Calculated results with some random noise added

crystal & space group & system & theory & remark & result \\
\hline
β-gallium oxide & C2/m, monoclinic & pair made of Sn on the Ga site and a vacant O site & approximate HSE & at or just beyond a band edge in HSE06 & (1+/1-) thermodynamic transition level above the valence band edge 4.64 eV \\
HfO2 & Pca21 & F on O's site next to La on Hf's site & approximate HSE & - & (0/2-) thermodynamic transition level above the valence band edge 5.32 eV \\
4H-silicon carbide & - & pair made of Ge on the Si site and Mg on the Si site & approximate HSE & - & (1+/0) thermodynamic transition level above the valence band edge 0.28 eV \\
ordered Hf0.5Zr0.5O2 & Pc, monoclinic & vacant Zr site, alloy in an ordered configuration & approximate HSE & v_Zr can rearrange into a lower defect & (2-/4-) thermodynamic transition level above the valence band edge 1.91 eV \\
wurtzite GaN & P63mc & Mn on Ga's site next to Sc on Ga's site & approximate HSE & - & (2+/1+) thermodynamic transition level above the valence band edge 0.72 eV \\